Output of a DFT surrogate for materials that may not exist

With ML-DFT (r2SCAN), we obtain for KNaBiNbO5 (P4/nmm) (at 300 K) an isotopically pure lattice thermal conductivity of 2.30 W/(m K).
Calculations on amorphous Ni89Te11 oxide with ML-DFT (r2SCAN) (remark: a learned potential made the glass) yield a static dielectric constant of 13.1.
Calculations on Y3InNiSb4Pt3Au (P3) with ML-DFT (r2SCAN) yield a formation energy of -0.93 eV per atom.
With ML-hybrid DFT (HSE06), we obtain for Be6Gd2Te3O18 (C2/c) an estimated band gap of 4.99 eV.